Estimated by a model fitted to DFT

- monoclinic ZrO2 (P21/c), In_Zr-Sr_Zr pair: surrogate HSE06 (remark: shallow levels aren't counted) E(-1/-3) − E_VBM 1.75 eV